ML-r2SCAN+rVV10 and r2SCAN gives tetragonal AgMgBeAlSe4 (I-4) an e⁻ polaron eff. mass of 0.216 m0.
ML-r2SCAN+rVV10 and r2SCAN predicts that Ba2Ca2BiPSb (C2/c) has an e⁻ polaron eff. mass of 0.48 m0.
ML-r2SCAN+rVV10 and r2SCAN gives monoclinic AsSe (Cm) an e⁻ polaron eff. mass of 0.43 m0.
ML-r2SCAN+rVV10 and r2SCAN predicts that tetragonal Ba5Ga2Bi6Se15S2 (P-42m) has an e⁻ polaron eff. mass of 0.363 m0.
ML-r2SCAN+rVV10 and r2SCAN predicts that rhombohedral CdBi2Se2S2 (R-3m) has an e⁻ polaron eff. mass of 0.230 m0.
ML-r2SCAN+rVV10 and r2SCAN gives tetragonal CdBeTe2 (P-4m2) an e⁻ polaron eff. mass of 0.320 m0.
ML-r2SCAN+rVV10 and r2SCAN gives tetragonal PrSCl (P4/nmm) an e⁻ polaron eff. mass of 0.69 m0.
ML-r2SCAN meta-GGA predicts that tetragonal Ba4RaSn5O15 (P4/mmm) has an e⁻ polaron eff. mass of 0.257 m0.